# Surrogate-model predictions for possibly hypothetical materials

* NaCl (001) covered by Al (001): ML-r2SCAN+rVV10 (remark: this method failed a lab check) work of separation 0.21 J/m²
* MoSe4 (space group P1): ML-r2SCAN+rVV10 predicted band gap 1.00 eV
* bilayer SiSb2Te4: ML-r2SCAN+rVV10 (remark: this method failed a lab check) work of separation 0.329 J/m²
* Sr2CrF6 (space group P4/mbm): ML-r2SCAN+U electron effective mass 8.1 electron masses
* CdTi2Se3 (space group P63/mmc), (10-10) surface: ML-DFT-r2SCAN work function 4.31 eV
* UC10S2As2H10Cl4 (space group P-1): ML-r2SCAN+rVV10 formation energy -0.34 eV per atom
* Mg2CoGa8 (space group P4/mmm): ML-DFT-r2SCAN bulk modulus 73 GPa
* MgSc6Al17Pd9Au (space group C2/m): ML-DFT-r2SCAN bulk modulus 121 GPa
* β-(Al0.375Ga0.625)2O3/β-(Al0.75In0.25)2O3 interface, pseudomorphic on β-Ga2O3(−201): an ML model of a dielectric-dependent hybrid + SOC (remark: this method failed a lab check) hole barrier from the first layer into the second -0.06 eV
* Lu3Zr on amorphous HfO2 with 4.5 O/nm² between them: ML-DFT-r2SCAN (remark: a learned potential made the glass) unrelaxed work of separation 4.13 J/m²
* Mg2Nb2Hg2O9 (space group P21): ML-DFT-r2SCAN (remark: without LO-TO splitting) highest zone-center phonon 813 cm⁻¹
* Sc3Bi2S (space group I4/mmm), (001) surface: ML-DFT-r2SCAN work function 3.68 eV
* Sb2Te3 monolayer on a Ti (0001) electrode: ML-r2SCAN+rVV10 with HSE06 band edges (remark: this method failed a lab check) electron barrier -0.16 eV
* glassy Fe64N36: ML-DFT-r2SCAN (remark: a learned potential made the glass; the modulus is about 15% above a fully relaxed glass's) Young's modulus 146 GPa
* BiOF (space group P63/mmc): ML-r2SCAN+rVV10 electron effective mass 0.41 electron masses
* Sn3WO6 (space group P63), Sn monovacancy: ML-r2SCAN with HSE06 band edges (remark: further charges may be stable) transition level above valence band (0/-1) 0.64 eV
* amorphous Hf83Ti9Si8 oxide: ML-r2SCAN+rVV10 (remark: a learned potential made the glass) formation energy -3.63 eV/atom
* V3P12Rh (space group Pbcn): ML-DFT-r2SCAN phonon-limited resistivity at 300 K 94 μΩ cm
* Rb2KCd9Au6 (space group Cmmm): ML-DFT-r2SCAN phonon-limited resistivity at 300 K 31.4 μΩ cm
* YB12 (100) [Fm-3m]/MgAs4 (101) [P41212] stack: ML-r2SCAN+rVV10 with HSE06 band edges (remark: this method failed a lab check) electron barrier 0.73 eV
* Ra4Sn2GeSe4S6 (space group P-1): ML-DFT-HSE06 electronic permittivity 5.03
* Li2Ni2H (space group P4/mmm): ML-DFT-PBEsol bulk modulus 91 GPa
* monolayer PbI2 on Ni(110): ML-r2SCAN+rVV10 unrelaxed work of separation 1.36 J/m²
* crystalline SnWN2 on amorphous ZrO2: ML-DFT-r2SCAN (remark: a learned potential made the glass; this method failed a lab check) effective work function 4.16 eV